BaTa2O4 in Pbcm was studied in ML-HSE06 with spin-orbit coupling where it matters, averaged at 300 K, over all directions, where its average hole effective mass (HSE06) equals 0.48 m_e.

Within ML-r²SCAN+rVV10, Rb4Sr3At10 in I4/mmm is found to have a hole mass of 2.23 m_e.